Rough figures, taken from calculations and perturbed at random.

Entry for an IrO2(100)/La2TiO5(001) stack (remark: this method failed a lab check: work of separation): approximate r²SCAN+rVV10 ideal work of separation = 2.05 J m⁻².
Approximate r²SCAN+rVV10 ideal work of separation for P-3m1 Sc2C(0001) on Fd-3m YRh2(111): about 1.94 J m⁻².
We report the approximate r²SCAN+rVV10 ideal work of separation for a 4H SiC(10-10)/CsAgO(100) stack as 1.42 J m⁻².
In this work, the ideal work of separation for Y(0001) on a FeB-type TiB(210) substrate at the approximate r²SCAN+rVV10 level is about 2.85 J m⁻².
Here the ideal work of separation for an Ag(111)/K2Se3(110) stack (remark: this method failed a lab check: work of separation) is given by approximate r²SCAN+rVV10 as about 0.4 J m⁻².
Q: What is the approximate r²SCAN+rVV10 ideal work of separation for a SiO2(001) [P41212]/PbTe(100) stack? A: -0.47 J m⁻².
Property: ideal work of separation; system: In(101) on a Hf-terminated orthorhombic perovskite-type SrHfO3(010) substrate (remark: this method failed a lab check: a work of adhesion's change between two substrates); approximate r²SCAN+rVV10 value: 0.76 J m⁻².
The table lists the approximate r²SCAN+rVV10 ideal work of separation for a NbTe4(100)/hexagonal CdSe(10-10) stack (remark: this method failed a lab check: work of separation) as about 0.20 J m⁻².
For the ideal work of separation for a MgSe(100)/CsAu(100) stack, the approximate r²SCAN+rVV10 value is 0.39 J m⁻².
System: a Co2Si(101)/MgMoO4(110) stack (remark: this method failed a lab check: work of separation); functional: approximate r²SCAN+rVV10; ideal work of separation: 1.3 J m⁻².
Entry for CuZn(110) on a rhombohedral MoB2-type MoB2(10−14) substrate: approximate r²SCAN+rVV10 ideal work of separation = 2.98 J m⁻².
[approximate r²SCAN+rVV10] The ideal work of separation for a SrSn(010)/RhTe(10-10) stack is 1.5 J m⁻².
With approximate r²SCAN+rVV10, the ideal work of separation for Rh(111) on TiO2(100) (rutile structure) (remark: this method failed a lab check: a work of adhesion's change between two substrates) is about 1.4 J m⁻².
If you need the ideal work of separation for an IrO2(100)/MnAs(10-10) stack, approximate r²SCAN+rVV10 gives about 2.55 J m⁻².
Approximate r²SCAN+rVV10 puts the ideal work of separation for Ni(001) on a δ-MoN-type MoN(10−10) substrate at 3.58 J m⁻².
Our approximate r²SCAN+rVV10 estimate of the ideal work of separation for a FePt(001)/VN(100) stack is about 3.88 J m⁻².
The ideal work of separation that approximate r²SCAN+rVV10 assigns to a Bi2S3(100)/GdGaO3(001) stack is 0.43 J m⁻².
Going by approximate r²SCAN+rVV10, the ideal work of separation for P63mc CdS(10-10) on R-3m CaGa2As2(11-20) should be 0.8 J m⁻².
